Estimated by a model fitted to DFT

P42/nmc HgI2(001) on C2/m Sc2Si2O7(010) / surrogate r2SCAN+rVV10 / work of separation 0.36 J/m^2